Estimated by a model fitted to DFT

According to ML-estimated r2SCAN+rVV10, SrRuO3 (010) on LaH2 (110) has an ideal work of separation (W_sep) of 3.81 J m⁻². According to ML-estimated r2SCAN+rVV10, ZrRu (110) on SrTl (110) has an ideal work of separation (W_sep) of 2.16 J m⁻². At the ML-estimated r2SCAN+rVV10 level, NdZn (110) on SrP (10-10) (remark: this method failed a lab check: work of separation) shows an ideal work of separation (W_sep) of 1.55 J m⁻². According to ML-estimated r2SCAN+rVV10, Pm-3m MgAu(111) on F-43m SiGe(110) (remark: this method failed a lab check: work of separation) has an ideal work of separation (W_sep) of 1.92 J m⁻². According to ML-estimated r2SCAN+rVV10, P4/mmm FePt(001) on Pm-3m TbHg(110) has an ideal work of separation (W_sep) of 3.4 J m⁻². At the ML-estimated r2SCAN+rVV10 level, Sr (111) on FeSi-structured CoSi (001) (remark: this method has passed no lab check, and failed one on pairs that react) shows a separation work of 2.07 J m⁻². According to ML-estimated r2SCAN+rVV10, Mo (100) on Ta (110) has an ideal work of separation (W_sep) of 4.86 J m⁻². At the ML-estimated r2SCAN+rVV10 level, ScAlN2 (110) [wurtzite (10-10)] on InP (110) shows an ideal work of separation (W_sep) of 1.09 J m⁻². According to ML-estimated r2SCAN+rVV10, Cmcm ScGe2(021) on Pm-3m MgPd(111) has an ideal work of separation (W_sep) of 2.89 J m⁻². According to ML-estimated r2SCAN+rVV10, Al (001) on shcherbinaite-structured V2O5 (001) (remark: this method failed a lab check: a work of adhesion's change between two substrates) has a separation work of 2.21 J m⁻². According to ML-estimated r2SCAN+rVV10, Im-3m V(110) on Pm-3m FeCo(110) has an ideal work of separation (W_sep) of 5.58 J m⁻². According to ML-estimated r2SCAN+rVV10, Nb3Ge (111) on KLaS2 (0001) (remark: this method failed a lab check: work of separation) has an ideal work of separation (W_sep) of 0.43 J m⁻². At the ML-estimated r2SCAN+rVV10 level, Zr5Al3C (10-10) on Ca3WO6 (010) (remark: this method failed a lab check: work of separation) shows an ideal work of separation (W_sep) of 2.21 J m⁻². According to ML-estimated r2SCAN+rVV10, ScPd3 (110) on GaP (110) (remark: this method failed a lab check: work of separation) has an ideal work of separation (W_sep) of 2.42 J m⁻². According to ML-estimated r2SCAN+rVV10, Nb (110) on Xe (110) (remark: this method failed a lab check: work of separation) has an ideal work of separation (W_sep) of 0.2 J m⁻². According to ML-estimated r2SCAN+rVV10, cubic GaN (111)A on K3Bi (10-10) has an ideal work of separation (W_sep) of 1.29 J m⁻². At the ML-estimated r2SCAN+rVV10 level, TiC (100) on PtIn2 (110) shows an ideal work of separation (W_sep) of 1.72 J m⁻². According to ML-estimated r2SCAN+rVV10, PdF4 (010) on BeO (0001)B has an ideal work of separation (W_sep) of 1.69 J m⁻². According to ML-estimated r2SCAN+rVV10, CaO (100) on ScAlN2 (110) [wurtzite (10-10)] has an ideal work of separation (W_sep) of 1.41 J m⁻². According to ML-estimated r2SCAN+rVV10, TaNi2 (001) on Sr2TiO4 (001) (remark: this method failed a lab check: work of separation) has an ideal work of separation (W_sep) of 1.23 J m⁻². According to ML-estimated r2SCAN+rVV10, Ba2CaWO6 (101) on TiS2 (0001) has an ideal work of separation (W_sep) of 0.6 J m⁻². At the ML-estimated r2SCAN+rVV10 level, Zr3Si (110) on ZrRh3 (110) shows an ideal work of separation (W_sep) of 5.47 J m⁻². According to ML-estimated r2SCAN+rVV10, YCuO2 (11-20) on SrN6 (001) has an ideal work of separation (W_sep) of 1.02 J m⁻². At the ML-estimated r2SCAN+rVV10 level, Li(110) on CaMoO4(001) (scheelite structure) (remark: this method failed a lab check: a work of adhesion's change between two substrates) shows a separation work of 1.21 J m⁻². At the ML-estimated r2SCAN+rVV10 level, R-3m LiPb(10-11) on Pm-3m Ba3SnO(110) shows an ideal work of separation (W_sep) of 0.89 J m⁻². At the ML-estimated r2SCAN+rVV10 level, RuAl (110) on Ag2BaSnSe4 (001) (remark: this method failed a lab check: work of separation) shows an ideal work of separation (W_sep) of 1.63 J m⁻². According to ML-estimated r2SCAN+rVV10, Sr2NBr (0001) on Ag2SiS3 (10-1) has an ideal work of separation (W_sep) of 0.42 J m⁻². According to ML-estimated r2SCAN+rVV10, TaN (10-10) [P-62m] on NbP (101) has an ideal work of separation (W_sep) of 3.3 J m⁻². At the ML-estimated r2SCAN+rVV10 level, ThCl4 (100) on BaF2 (111) shows an ideal work of separation (W_sep) of 0.16 J m⁻². At the ML-estimated r2SCAN+rVV10 level, Fm-3m CeO2(111) on R-3m NaYS2(0001) shows an ideal work of separation (W_sep) of 0.58 J m⁻². At the ML-estimated r2SCAN+rVV10 level, Tc (0001) on IrO2 (101) shows an ideal work of separation (W_sep) of 3.96 J m⁻². According to ML-estimated r2SCAN+rVV10, Fm-3m ZrN(100) on P42/mnm SnO2(100) (remark: this method failed a lab check: work of separation) has an ideal work of separation (W_sep) of 2.54 J m⁻².